ML estimates for possibly hypothetical materials.

ML-r2SCAN+rVV10 with HSE06 band edges run on gallium arsenide (100)/CsS (011) junction finished: valence-band edge of GaAs above that of CsS = 0.96 eV
ML-hybrid DFT (HSE06) run on trigonal WSc2N4 in #164 finished: predicted band gap = 2.65 eV
ML-r2SCAN+rVV10 run on orthorhombic Sn4Ag3La3Ba2Se12 in #44 finished: G = 21.8 GPa
ML-r2SCAN+rVV10 run on Sm2O2Te (101) with a tantalum diboride (10-11) overlayer, coincidence cell 3 (remark: this method failed a lab check) finished: work of separation W_sep = 0.89 J/m2
ML-r2SCAN with HSE06 band edges run on YPtSb in F-43m, Mo on Sb's site (remark: further charges may be stable) finished: acceptor ionization energy (-/0) = 0.27 eV
ML-DFT (r2SCAN) run on triclinic Ir2RhS5 in #2 finished: plasma energy ħω_p (r2SCAN) = 1.92 eV
ML-r2SCAN with HSE06 band edges run on ScH2 on Cd2SeTe(110) (remark: this method failed a lab check) finished: n-SBH = -0.23 eV
an ML model of a dielectric-dependent hybrid+SOC run on silver tantalate/Ca0.5Pb0.5Sn0.5Ti0.5O3, pseudomorphic on SrZr0.75Hf0.25O3(001) (remark: this method failed a lab check) finished: conduction-band edge of Ca0.5Pb0.5Sn0.5Ti0.5O3 above that of AgTaO3 = 0.47 eV
ML-DFT (r2SCAN) run on TiIr in C2/m, (010) surface finished: workfunction = 4.36 eV
ML-DFT (r2SCAN) run on rhombohedral Cd4RbAs3 in #166 finished: E_form = -0.33 eV atom⁻¹
ML-DFT (r2SCAN) run on Cu with Y in solid solution (700 K) finished: segregation free energy at grain boundaries (ΔF_seg) = -1.42 eV
ML-r2SCAN+rVV10 run on Zn2Sb4GeO10 in P1 finished: predicted band gap = 2.92 eV
ML-DFT (PBEsol) run on tetragonal Au2CoFe in #129 finished: ρ(300 K) = 5.8 μΩ·cm
ML-DFT (r2SCAN) run on tetragonal Ti7HfBa8O24 in #139 finished: electron effective mass = 0.73 m_e
ML-DFT (r2SCAN) run on tetragonal RuGd2O2 in #139 finished: E_form = -2.49 eV atom⁻¹
an ML model of a dielectric-dependent hybrid+SOC run on Ba0.5Sr0.5HfO3/strontium stannate, pseudomorphic on PbSnO3(001) (remark: this method failed a lab check) finished: valence-band edge of Ba0.5Sr0.5HfO3 above that of SrSnO3 = 0.14 eV